Approximate values: calculated results with some random noise added.

Question: For Ga at the Zn position neighboring Li at the Zn position (Ga$_\text{Zn}$–Li$_\text{Zn}$) in zincite (ZnO), what is the minimum computed energy of the pair at 4.56 Å relative to the pair at its shortest separation (total charge 0) in approximate r2SCAN? Answer: 0.14 eV.
Estimated minimum computed energy of the pair at 2.95 Å relative to the pair at its shortest separation (total charge -2) for Be on C's site next to Si on C's site in C (Fd-3m) (approximate r2SCAN): about -2.10 eV.
The approximate r2SCAN functional places the minimum computed energy of the pair at 4.56 Å relative to the pair at its shortest separation (total charge -2) for N at the O position neighboring N at the O position (N$_\text{O}$–N$_\text{O}$) in wurtzite ZnO (P6$_3$mc, hexagonal) at about -0.2 eV.
For reference, the approximate r2SCAN minimum computed energy of the pair at 4.08 Å relative to the pair at its shortest separation (total charge 0) for Al at the Ti position neighboring F at the O position (Al$_\text{Ti}$–F$_\text{O}$) in rutile TiO$_2$ (remark: sensitive to the host's soft mode) is about 0.11 eV.
When a substitutional Si atom neighboring a substitutional Sn atom (Si$_\text{C}$–Sn$_\text{C}$) in cubic diamond (C) is treated with approximate r2SCAN, the minimum computed energy of the pair at 2.95 Å relative to the pair at its shortest separation (total charge 0) is -4.03 eV.
With the approximate r2SCAN functional, the minimum computed energy of the pair at 4.01 Å relative to the pair at its shortest separation (total charge -1) for Ga on Ge's site next to Si on Ge's site in diamond-cubic Ge (Fd-3m) works out to -0.28 eV.
For C at the As position neighboring C at the As position (C$_\text{As}$–C$_\text{As}$) in zinc-blende BAs, the minimum computed energy of the pair at 4.78 Å relative to the pair at its shortest separation (total charge -2) at the approximate r2SCAN level of theory is about -0.12 eV.
Question: For C at the O position neighboring In at the Hf position (C$_\text{O}$–In$_\text{Hf}$) in baddeleyite-type HfO$_2$, what is the minimum computed energy of the pair at 4.36 Å relative to the pair at its shortest separation (total charge -3) in approximate r2SCAN? Answer: about 0.13 eV.
The approximate r2SCAN value of the minimum computed energy of the pair at 3.73 Å relative to the pair at its shortest separation (total charge +2) for Zn at the Ga position neighboring a missing N atom (Zn$_\text{Ga}$–v$_\text{N}$) in wurtzite GaN (P6$_3$mc, hexagonal) is 0.64 eV.
In approximate r2SCAN, the minimum computed energy of the pair at 4.71 Å relative to the pair at its shortest separation (total charge -2) associated with a substitutional Ga atom neighboring a substitutional Ga atom (Ga$_\text{Ge}$–Ga$_\text{Ge}$) in diamond-cubic Ge is -0.06 eV.
Applied to C at the Ga position neighboring F at the N position (C$_\text{Ga}$–F$_\text{N}$) in wurtzite GaN (P6$_3$mc, hexagonal), approximate r2SCAN gives the minimum computed energy of the pair at 4.54 Å relative to the pair at its shortest separation (total charge +3) as 1.62 eV.
Density functional theory with approximate r2SCAN puts the minimum computed energy of the pair at 2.52 Å relative to the pair at its shortest separation (total charge 0) for a substitutional Be atom neighboring a substitutional O atom (Be$_\text{C}$–O$_\text{C}$) in diamond (C) at 3.14 eV.
We report the approximate r2SCAN minimum computed energy of the pair at 4.94 Å relative to the pair at its shortest separation (total charge -2) for Na on Sn's site next to Na on Sn's site in alpha-SnO (P4/nmm) as about 0.09 eV.
The short answer is that the approximate r2SCAN minimum computed energy of the pair at 4.84 Å relative to the pair at its shortest separation (total charge 0) for Be at the Ga position neighboring Te at the As position (Be$_\text{Ga}$–Te$_\text{As}$) in CuAu-I ordered InGaAs$_2$ (P$\bar{4}$m2, tetragonal, an ordered alloy) is 0.23 eV.
